README: all listed values are machine-learned estimates of what the stated method would give and should not be cited as calculations or measurements. Some random noise has been added.

System: Sn occupying one Si site at the interface of Si(001) with an overlayer of LaZn4 (relaxed from COD 2018489) (remark: an idealized interface); functional: surrogate r2SCAN; bulk-to-interface transfer energy (dopant energy at the best interface site minus that in the semiconductor): -0.7 eV.
In this work, the dopant segregation energy (positive if the dopant prefers the semiconductor interior to every interface site) for one In atom in place of a host Si atom at the interface of Si(110) with an overlayer of W (remark: an idealized interface) at the surrogate r2SCAN level is -1.1 eV.
The surrogate r2SCAN number for the energy of segregation (dopant at the optimal interface site minus dopant in the semiconductor) of an interface between Ca and Si(111) containing Ru at an interstitial site (remark: an idealized interface) is -1.0 eV.
For a single Ga atom replacing Si in the interfacial region of TaB2/Si(110) (remark: an idealized interface), the segregation energy (negative when the best interface site is more stable than a site inside the semiconductor) at the surrogate r2SCAN level of theory is -1.1 eV.
The surrogate r2SCAN solute segregation energy (energy with the dopant at its preferred interface site less that with it in the semiconductor) for a single Te atom replacing Si at the plane of contact between amorphous Ho2Si2O7 and Si(001) (remark: an idealized interface; a learned potential made the glass) is -1.2 eV.
Note on the W_i defect at the interface of Si(110) with an overlayer of CuAl (remark: an idealized interface): interface segregation energy (lowest-energy interface site minus semiconductor bulk site) with surrogate r2SCAN is -2.3 eV.
For interstitial Fe at the interface that Si(001) forms with NbC (remark: an idealized interface), we find the surrogate r2SCAN segregation energy per dopant atom to be -2.8 eV.
The predicted solute segregation energy (energy with the dopant at its preferred interface site less that with it in the semiconductor) for a substitutional In atom at the Ge(001) face beneath a layer of YCu2 (relaxed from COD 2310298) (remark: an idealized interface), using surrogate r2SCAN, is -1.1 eV.
For Zr at an interstitial site at the boundary between SiGe(001) and a film of CaGe (remark: an idealized interface), we find the surrogate r2SCAN dopant segregation energy (positive if the dopant prefers the semiconductor interior to every interface site) to be -1.0 eV.
Note that the surrogate r2SCAN interfacial dopant segregation energy for B on a host lattice site located at the Ge(001)/Pt3Si boundary (remark: an idealized interface) is -0.2 eV.
Note on the H interstitial where PdGe meets Si(001) (remark: an idealized interface): interfacial segregation energy with surrogate r2SCAN is -1.22 eV.
Method: surrogate r2SCAN; property: best-site segregation energy; structure: Co at an interstitial site in the interfacial region of Rh/Ge(110) (remark: an idealized interface); value: -2.0 eV.
The value we adopt for the surrogate r2SCAN interfacial dopant segregation energy of Al occupying one Si site located at the Si(110)/HfRh3 boundary (remark: an idealized interface) is -2.15 eV.
